Estimated by a model fitted to DFT

| Crystal | Space group | Case | Functional | Result |
|---|---|---|---|---|
| diamond cubic Si | - | Ag_Si-Pd_Si associate | surrogate HSE | Eb (energy released on pairing) for Ag_Si^{0} + Pd_Si^{0} ⇌ (Ag_Si–Pd_Si)^{0} 1.58 eV |
| zinc-blende GaAs | F-43m | Zr on Ga's site next to a vacancy of As | ML-predicted HSE | Eb (energy released on pairing) for Zr_Ga^{1+} + V_As^{1+} ⇌ (Zr_Ga–V_As)^{2+} 0.19 eV |
| α-Al2O3 | - | C_O-Sn_Al associate | ML-predicted HSE | Eb (energy released on pairing) for C_O^{1-} + Sn_Al^{1+} ⇌ (C_O–Sn_Al)^{0} 1.76 eV |
| 4H-SiC | P6_3mc, hexagonal | Ba_C-Ti_Si associate | estimated HSE | Eb (energy released on pairing) for Ba_C^{2-} + Ti_Si^{0} ⇌ (Ba_C–Ti_Si)^{2-} 0.96 eV |
| β-Ga2O3 | C2/m | Ta on Ga's site next to interstitial Li | estimated HSE | Eb (energy released on pairing) for Ta_Ga^{2+} + Li_i^{1+} ⇌ (Ta_Ga–Li_i)^{3+} -0.7 eV |
| zinc-blende InP | - | S_P-Mn_i associate | estimated HSE | Eb (energy released on pairing) for EF at the CBM 0.07 eV |
| wurtzite GaN | P63mc | Se on N's site next to interstitial vanadium (V, which isn't a vacancy) | estimated HSE | Eb (energy released on pairing) for EF at midgap -0.9 eV |
| monoclinic HfO2 | P2_1/c, monoclinic | Be_Hf-Ca_Hf associate | ML-predicted HSE | Eb (energy released on pairing) for Be_Hf^{0} + Ca_Hf^{2-} ⇌ (Be_Hf–Ca_Hf)^{2-} 1.37 eV |
| w-AlN | - | Br_N-V_N associate | ML-HSE | Eb (energy released on pairing) for Br_N^{2+} + V_N^{3+} ⇌ (Br_N–V_N)^{5+} -1.88 eV |
| rock-salt MgO | - | Al_Mg-O_i associate | ML-estimated HSE | Eb (energy released on pairing) for Al_Mg^{1+} + O_i^{2-} ⇌ (Al_Mg–O_i)^{1-} 1.24 eV |
| hexagonal BN | - | Li_B-Si_B associate | ML-HSE | Eb (energy released on pairing) for Li_B^{1-} + Si_B^{1+} ⇌ (Li_B–Si_B)^{0} 1.8 eV |
| CuAu-I ordered InGaAs2 | P-4m2 | B on Ga's site next to Zr on Ga's site, an ordered alloy | ML-estimated HSE | Eb (energy released on pairing) for EF at the VBM 0.03 eV |